ML-r²SCAN+rVV10 predicts that iridium (001) on ditungsten carbide (111) (ζ-Fe2N structure) (remark: this method failed a lab check) has a work of interfacial separation per unit area of 4.9 J m-2.
ML-r²SCAN+rVV10 predicts that beryllium (0001) on TiO2-terminated strontium titanate (001) (cubic perovskite structure) (remark: this method failed a lab check) has a work of interfacial separation per unit area of 1.0 J m-2.
ML-r²SCAN+rVV10 predicts that palladium (111) on Re-terminated rhenium diboride (0001) (rhenium diboride structure) (remark: this method failed a lab check) has a work of interfacial separation per unit area of 5.0 J m-2.
ML-r²SCAN+rVV10 gives Na(110) on PbWO4(001) (scheelite structure) (remark: this method failed a lab check) a work of interfacial separation per unit area of 0.7 J m-2.
ML-r²SCAN+rVV10 gives platinum (111) on Ti-terminated pentatitanium trisilicide (0001) (Mn5Si3 structure) (remark: this method failed a lab check) a work of interfacial separation per unit area of 5.2 J m-2.
ML-r²SCAN+rVV10 predicts that Mo(110) on OsO2(110) (rutile structure) (remark: this method failed a lab check) has a work of interfacial separation per unit area of 3.9 J m-2.
ML-r²SCAN+rVV10 gives Co(0001) on Mo-ended Mo2B(001) (CuAl2 structure) (remark: this method failed a lab check) a work of interfacial separation per unit area of 5.0 J m-2.
ML-r²SCAN+rVV10 predicts that osmium (0001) on tantalum pentoxide (111) (B-type pentoxide structure) (remark: this method failed a lab check) has a work of interfacial separation per unit area of 1.4 J m-2.
ML-r²SCAN+rVV10 gives palladium (001) on B-terminated rhenium diboride (0001) (rhenium diboride structure) (remark: this method failed a lab check) a work of interfacial separation per unit area of 3.5 J m-2.
ML-r²SCAN+rVV10 gives bismuth (0001) on zinc metatitanate (0001) (ilmenite structure) (remark: this method failed a lab check) a work of interfacial separation per unit area of 0.5 J m-2.
ML-r²SCAN+rVV10 predicts that cobalt aluminide (110) on lanthanum aluminate (11−20) (rhombohedral perovskite structure) (remark: this method failed a lab check) has a work of interfacial separation per unit area of 1.4 J m-2.
ML-r²SCAN+rVV10 predicts that rhodium (111) on B-terminated dimolybdenum boride (001) (CuAl2 structure) (remark: this method failed a lab check) has a work of interfacial separation per unit area of 5.0 J m-2.
ML-r²SCAN+rVV10 predicts that AgMg (110) on N-terminated tantalum nitride (11−21) (ε-TaN structure) (remark: this method failed a lab check) has a work of interfacial separation per unit area of 1.9 J m-2.
ML-r²SCAN+rVV10 gives sodium (110) on rhodium silicide (001) (FeSi structure) (remark: this method failed a lab check) a work of interfacial separation per unit area of 1.5 J m-2.
ML-r²SCAN+rVV10 predicts that CoAl(110) on N-ended MoN(11−20) (δ-MoN structure) (remark: this method failed a lab check) has a work of interfacial separation per unit area of 2.3 J m-2.
ML-r²SCAN+rVV10 predicts that ruthenium aluminide (110) on dimolybdenum nitride (101) (anti-anatase structure) (remark: this method failed a lab check) has a work of interfacial separation per unit area of 3.8 J m-2.
ML-r²SCAN+rVV10 predicts that iridium (001) on niobium monoboride (111) (CrB structure) (remark: this method failed a lab check) has a work of interfacial separation per unit area of 5.6 J m-2.
ML-r²SCAN+rVV10 gives copper (111) on strontium hafnate (001) (orthorhombic perovskite structure) (remark: this method failed a lab check) a work of interfacial separation per unit area of 1.2 J m-2.
ML-r²SCAN+rVV10 gives Au(001) on TiSi2(001) (C54 structure) (remark: this method failed a lab check) a work of interfacial separation per unit area of 2.8 J m-2.
ML-r²SCAN+rVV10 gives Ag(111) on AlN(11−20) (wurtzite structure) (remark: this method failed a lab check) a work of interfacial separation per unit area of 1.2 J m-2.
ML-r²SCAN+rVV10 predicts that rhodium (001) on iridium monosilicide (010) (MnP structure) (remark: this method failed a lab check) has a work of interfacial separation per unit area of 4.8 J m-2.
ML-r²SCAN+rVV10 predicts that nickel (001) on molybdenum diboride (01−12) (rhombohedral molybdenum diboride structure) (remark: this method failed a lab check) has a work of interfacial separation per unit area of 4.3 J m-2.
ML-r²SCAN+rVV10 predicts that zinc (0001) on magnesium tungstate (010) (wolframite structure) (remark: this method failed a lab check) has a work of interfacial separation per unit area of 0.4 J m-2.
ML-r²SCAN+rVV10 predicts that Mo(110) on CaCO3(10−14) (calcite structure) (remark: this method failed a lab check) has a work of interfacial separation per unit area of 0.9 J m-2.
ML-r²SCAN+rVV10 gives chromium (110) on zinc fluoride (110) (rutile structure) (remark: this method failed a lab check) a work of interfacial separation per unit area of 1.3 J m-2.
ML-r²SCAN+rVV10 predicts that titanium nitride (001) on disilicon dinitride oxide (010) (sinoite structure) (remark: this method failed a lab check) has a work of interfacial separation per unit area of 1.8 J m-2.
ML-r²SCAN+rVV10 predicts that Pb(001) on Ti2N(110) (anti-rutile structure) (remark: this method failed a lab check) has a work of interfacial separation per unit area of 2.2 J m-2.
ML-r²SCAN+rVV10 gives niobium (110) on Ta-terminated tantalum diboride (0001) (aluminium diboride structure) (remark: this method failed a lab check) a work of interfacial separation per unit area of 5.2 J m-2.
ML-r²SCAN+rVV10 gives gold (111) on titanium disilicide (111) (C49 structure) (remark: this method failed a lab check) a work of interfacial separation per unit area of 2.2 J m-2.
ML-r²SCAN+rVV10 gives AgMg (110) on dimolybdenum nitride (101) (anti-anatase structure) (remark: this method failed a lab check) a work of interfacial separation per unit area of 2.3 J m-2.
ML-r²SCAN+rVV10 predicts that AgMg (110) on tantalum pentoxide (100) (B-type pentoxide structure) (remark: this method failed a lab check) has a work of interfacial separation per unit area of 1.0 J m-2.
ML-r²SCAN+rVV10 gives palladium (001) on scandium diboride (10−11) (aluminium diboride structure) (remark: this method failed a lab check) a work of interfacial separation per unit area of 4.3 J m-2.